These calculated values have been blurred a little, so none is exact

Task: estimate the approximate HSE06 result for C on B's site next to S on N's site in cubic BN (remark: C_B–S_N(0) can rearrange into a lower defect; C_B–S_N can rearrange into a lower defect).
Answer: binding energy (positive if they attract) (C_B(-1) + S_N(+1) → C_B–S_N(0)) 1.31 eV

Task: estimate the approximate r2SCAN result for Na_int^+1 in Hf0.5Zr0.5O2 in hafnia's polar orthorhombic form, with Hf and Zr in alternate (001) planes.
Answer: migration barrier (along [1 0 0]) 2.43 eV

Task: estimate the approximate HSE06 result for C on Al's site next to Mg on Al's site in corundum (Al2O3) (remark: C_Al–Mg_Al(-4) has rearranged away from the named sites; the host may rearrange around C_Al–Mg_Al(-4); C_Al–Mg_Al(-4) may not be converged).
Answer: -2/-4 transition level relative to the CBM (downward) 1.14 eV

Q: What does approximate HSE06 give for Si on Hf's site next to Ti on Hf's site in o-HfO2 (Pca21)?
A: The stabilization energy of the pair in Si_Hf(-1) + Ti_Hf(-1) → Si_Hf–Ti_Hf(-2) is 0.27 eV.

Q: What does approximate HSE06 give for interstitial F next to interstitial F in diamond cubic Si (Fd-3m)?
A: The ε(+2/0) referenced to the valence band edge is 0.38 eV.

Task: estimate the approximate HSE06 result for Cl migration by the vacancy mechanism in Sc2O3 (Ia-3) (bixbyite, on O's site, paired with a vacancy of O, charge +3).
Answer: migration energy (in all three dimensions) 2.25 eV

Task: estimate the approximate HSE06 result for the O_N substitutional defect next to the N vacancy in wurtzite GaN (P63mc).
Answer: binding energy of the neutral pair 0.29 eV

Task: estimate the approximate HSE06 result for a single K atom replacing Sn in the first coordination shell of K on the Sn sublattice in alpha-SnO (P4/nmm).
Answer: charge-conserving binding energy for K_Sn(-1) + K_Sn(-1) → K_Sn–K_Sn(-2) -0.14 eV

Q: What does approximate r2SCAN give for Zn migration by the interstitial mechanism in SiO2 (P3221) (α-quartz, charge 0)?
A: The diffusion barrier (along [0 0 1]) is 0.31 eV.

Task: estimate the approximate HSE06 result for a complex of the Sr_La substitutional defect and a single Si atom replacing La at nearest-neighbour separation in A-La2O3 (remark: the host may rearrange around Si_La–Sr_La(+2)).
Answer: (+2/+1) level measured from the valence band maximum 0.69 eV

Q: What does approximate HSE06 give for P on C's site next to a vacancy of C in 4H-SiC?
A: The E(+3/+2) − E_VBM is 1.39 eV.

Q: What does approximate HSE06 give for a nearest-neighbor pair of a Mg_In substitution and substitutional C on the O sublattice in bixbyite In2O3 (Ia-3) (remark: C_O–Mg_In(+5) may not be converged; C_O(+6) may not be converged)?
A: The energy gain upon C_O(+6) + Mg_In(-1) → C_O–Mg_In(+5) is 3.43 eV.